Estimates, from a fitted model

Columns: ML-estimated bandgap [eV]; ML-estimated highest phonon frequency [cm-1]; ML-estimated Debye temperature [K]; ML-estimated melting point [K]; ML-estimated formation enthalpy [eV/atom]
Rb0.96Na0.04Br is 6.9 106 137 922 -2.02
Cd2CN2Cl2 is 4.1 1673 208 885 -0.51
Ba4In2Te2O5 is 2.0 535 229 1553 -2.32
Co2NCl (space group Pna21) is 2.0 684 277 1114 -0.34
Cs2AgBiBr5.93I0.07 is 2.2 178 136 819 -1.26
NaP0.95As0.05Tc2O7 (space group Cmc21) is 1.8 1127 434 1276 -2.02
HMoNa3O4 is 3.5 1643 373 956 -1.85
Cs4O14P3 is 5.5 1187 192 801 -1.79
K5.88Li0.12CuSi2O8 is 2.8 1027 343 1228 -2.30
Cs2AgBi0.18Sb0.82Br6 is 2.1 188 139 803 -1.23
Ca2Ga3Tl3C2O12 is 3.9 1368 273 1184 -2.00
Ce1.95Nd0.05O3 is 2.5 456 358 2505 -3.77
CsGe2H3Ir2S7 is 2.2 1340 182 857 -0.54
Cs2Ti0.84Sn0.16I6 (space group Fm-3m) is 0.9 218 101 781 -1.27
MgSnP2 is 1.9 370 346 1190 -0.42
YTlGeTe4 is 0.71 230 151 996 -0.70
IO is 2.5 657 148 456 -0.22
K2SCl6 is 2.5 390 202 728 -1.14
tristrontium dibismuthide (Sr3Bi2) is 0.46 134 164 1620 -0.99
N7H10B2O5 is 5.4 3786 338 386 -0.60
Na2Cd0.98Mg0.02Ge2S6 is 2.8 445 227 924 -0.81
Be2ZnAg4Sn2S9 is 2.1 568 264 1207 -0.57
In0.9Gd0.1Br is 1.9 166 136 614 -0.91
La2V2NO9 is 3.1 1152 370 1517 -2.79
La4.98Eu3Rh0.02O12 is 3.8 579 351 2332 -3.65
K2WBr6 (space group C2/m, No. 12) is 1.5 247 128 797 -1.26
AgGaS0.5Se1.5 is 2.0 343 210 1116 -0.54
Sn0.59Ge0.41Se is 1.0 220 193 887 -0.40
Cs1.9Rb0.1Sn2IBr5 is 1.7 114 131 721 -1.30
Cu2ZnSn0.4Ge0.6S4 is 1.8 387 330 1275 -0.57
La3AsBr2O5 (space group Cc, No. 9) is 4.1 676 276 1581 -3.01
K2CeP2S0.06O7.94 is 2.6 1133 382 1305 -2.93